Estimates, from a fitted model

# ML-estimated κ_L [W m⁻¹ K⁻¹]; ML-estimated total thermal conductivity [W m⁻¹ K⁻¹]; ML-estimated modulus of rigidity [GPa]
Pb0.4Ge0.6S 0.98 0.77 18.8
In2Sb6Zn5 2.00 2.8 27.7
ZnAg2GeTe4 0.85 1.0 16.3
Eu0.912Sr0.048Fe4Sb11.94 1.62 1.8 53
Nd0.9Os4Sb11.2La0.8 1.76 2.6 57
NbAlIr2 8.6 20 120
PdSe0.52Te1.48 (space group P-3m1) 3.35 17 23.5
AlNi5Sb2 2.83 22 53
Y4Si4Pt5O22 7.4 4.7 69
Sr0.94Fe3.9Sb12.08Ru0.1 1.66 1.7 52
Fe0.83Pd2.17P 1.83 6.1 42.4
W3Si4Er2 7.0 7.4 100
MoInOs2 7.6 21 104
CuIn0.3Al0.7Te2 3.98 2.7 22.4
Ta0.324Se0.486CoBi 2.09 1.7 34.8
Nb0.85BaAs0.15Sb0.85 1.74 1.2 26.4
SrMg2P2 6.4 6.9 42.2
MgSi0.1Ge0.9O3 7.9 5.9 95
orthorhombic FeAgAs (space group #62) 1.79 3.0 33.0
S0.2Se0.8 1.65 1.3 9.4
Ag0.008Li0.002Bi2Te2S 0.91 0.8 18.7
CoNiSb6 3.83 10 47.6
CaSe2As2 1.69 1.5 19.7
BaSn2Sb1.8Bi0.2 1.19 1.1 22.1
LaCuSb 3.25 2.3 39.6
NaEuTe2 1.20 1.6 13.5
AsBaNa 1.40 1.4 21.2
La0.8Ni0.08Co0.92Sb 2.22 2.0 41.6
Cr6N5 20.3 10 162
YMg2Bi2 4.10 3.6 27.9
Hf21S8 7.1 4.6 62
La0.3Ce0.7Sn3 1.95 18 26.8